{"formula": "HfNi15", "sg": "P4/mmm", "xc": "ML-r2SCAN", "universal anisotropy index (5G_V/G_R + K_V/K_R − 6)": 0.71}
{"formula": "C2H6BrNO4Se2", "sg": "#14", "xc": "ML-r2SCAN+rVV10 shifted to the HSE06 gap", "Abbe no.": 28.5}
{"formula": "SrCa5O6", "sg": "#12", "case": "lanthanum atom occupying a calcium lattice site (LaCa), in the growth that favours it most", "xc": "ML-r2SCAN with HSE06 band edges", "remark": "further charges may be stable", "defect formation energy at the valence band maximum (q = +1) [eV]": -3.82}
{"formula": "LaAu8In4", "sg": "#99", "xc": "ML-r2SCAN", "g(E_F) [per eV per atom]": 0.332}
{"formula": "SrAg4Ga2", "sg": "#140", "xc": "ML-r2SCAN", "reflectance at 650 nm [%]": 59.0}
{"formula": "NbRu", "sg": "#63", "xc": "ML-r2SCAN", "reflectance at 450 nm [%]": 60.0}
{"formula": "RaMg2Sn2O7", "sg": "I4/mmm", "xc": "ML-r2SCAN", "Fröhlich α (electrons)": 1.64}
{"formula": "MgZr2Pt9", "sg": "#123", "xc": "ML-r2SCAN", "resistivity–mean free path product along the best axis [×10⁻¹⁶ Ω m²]": 14.7}
{"formula": "La3MnGaSe7", "sg": "#173", "xc": "ML-r2SCAN and HSE06", "largest shear piezoelectric strain coefficient [pC/N]": 61}
{"formula": "Li2Mg5S6", "sg": "#137", "xc": "ML-r2SCAN", "in-plane (ab) electron effective mass [m₀]": 0.36}
{"formula": "olivine manganese orthogermanate", "xc": "ML-HSE06", "sub-bandgap reflectance": 0.093}
{"formula": "Zr7Al5Ag4", "sg": "#34", "xc": "ML-r2SCAN", "cohesive energy [eV per atom]": 4.66}
{"formula": "KFe3Ru3WO12", "sg": "I-4m2", "xc": "ML-r2SCAN", "maximum local moment m_max [μB]": 3.65}
{"formula": "C6H4CdNO5Cu", "sg": "#14", "xc": "ML-HSE06", "estimated E_g (direct) [eV]": 3.83}
{"formula": "lead tungstate (PbWO4)", "sg": "#198", "xc": "ML-r2SCAN", "F_vib including zero-point energy at 298 K [meV per atom]": 13}
{"formula": "C16H20Co3Si14O12", "sg": "#2", "xc": "ML-r2SCAN+rVV10", "energy separation to the next conduction band of the same spin [eV]": 0.12}
{"formula": "Ca2LaAg2Si2", "sg": "#166", "xc": "ML-r2SCAN", "average interband ε₂ between 800 and 2500 nm": 19.7}
{"formula": "Sr3La3Hf4Sn18", "sg": "Immm", "xc": "ML-r2SCAN", "−ε_1/ε_2 at 633 nm": 0.07}
{"formula": "Sr2Au2Sn", "sg": "R3m", "xc": "ML-r2SCAN", "elastic constant C12 [GPa]": 41}
{"formula": "La5AgHg4", "sg": "#123", "xc": "ML-r2SCAN", "interconnect figure of merit ρλ [×10⁻¹⁶ Ω m²]": 16.2}
{"formula": "Sc2O2Se", "sg": "#164", "case": "oxygen-on-selenium antisite defect (OSe), in the growth that favours it most", "xc": "ML-r2SCAN with HSE06 band edges", "remark": "further charges may be stable", "defect formation energy at the valence band maximum (q = +1) [eV]": 1.77}
{"formula": "CaGe2O2N2", "sg": "#9", "xc": "ML-r2SCAN+rVV10", "total magnetic moment per atom [Bohr magnetons per atom]": 0.000}
{"formula": "Bi2Mg3Te6", "sg": "R-3m", "xc": "ML-r2SCAN+rVV10", "bulk/shear modulus ratio": 1.63}
{"formula": "KNaPb2Cl6", "sg": "#146", "xc": "ML-r2SCAN + SOC", "conduction-band spin splitting Δ_c [meV]": 156.4}